Q: What does ML-DFT (r2SCAN) give for B2 Co3 Gd1 (P6/mmm, no. 191)?
A: The Re ε_r at 633 nm wavelength is 0.9.

Task: estimate the ML-DFT (r2SCAN) result for Ge1 Si31 Ti16 (C2, no. 5).
Answer: Re ε_r at 633 nm wavelength 9.5